Estimates for ideal, clean interfaces

- TiB(101)/Ti3AlC(100) interface: ML-r2SCAN+rVV10 work of separation (WoS) 4.39 J m-2
- I-43d Bi4Si3O12(100) on Pnna GeAsSe(001): ML-r2SCAN+rVV10 work of separation (WoS) 0.23 J m-2
- LaMg3(111)/Ta3B2(100) interface: ML-r2SCAN+rVV10 work of separation (WoS) 3.1 J m-2
- hexagonal CdSe(11-20)/MoO3(100) interface: ML-r2SCAN+rVV10 work of separation (WoS) 0.2 J m-2
- Ca2AsI(0001)/Al4C3(0001) interface: ML-r2SCAN+rVV10 work of separation (WoS) 0.22 J m-2
- ScF3(110)/ScAlN2(110) [wurtzite (10-10)] interface: ML-r2SCAN+rVV10 work of separation (WoS) 1.49 J m-2
- Fd-3m NdPt2(100) on P6/mmm NbB2(11-20): ML-r2SCAN+rVV10 work of separation (WoS) 3.5 J m-2
- ZrGe(010)/Pd7Se2(10-1) interface: ML-r2SCAN+rVV10 work of separation (WoS) 3.46 J m-2
- NdB3O6(10-1)/Pb2OClF(010) interface: ML-r2SCAN+rVV10 work of separation (WoS) 0.38 J m-2
- Ge4As2Te7(0001)/BaI2(101) interface: ML-r2SCAN+rVV10 work of separation (WoS) 0.2 J m-2
- Ag(111) in contact with La2SiO5(100): ML-r2SCAN+rVV10 (remark: this method failed a lab check: a work of adhesion's change between two substrates) interfacial cleavage energy 0.75 J m-2
- MoO3(100)/TiO2(112) (I41/amd) interface: ML-r2SCAN+rVV10 work of separation (WoS) 0.56 J m-2